Estimates, from a fitted model

Columns: ML-estimated energy gap [eV]; ML-estimated room-temperature thermal conductivity [W/(cm K)]
K2Ca0.2Sr0.8Ta2O7 | 3.8 0.0192
CaHg0.06Cd1.94N2 | 1.2 0.059
Zn0.06In2Hg0.94Te4 | 1.0 0.0097
Te2.1GeCu2S0.9 | 0.58 0.0156
Eu0.99La0.01CrO3 | 1.9 0.056
Na6PClO5 | 5.3 0.0189
Zn0.96Cd0.04S | 3.5 0.102
CuAlBr3.96Cl0.04 | 4.3 0.0068